{"formula": "MgAl2SiO6", "sg": "P2_12_12_1", "xc": "ML-r2SCAN", "formation energy [eV per atom]": -3.17}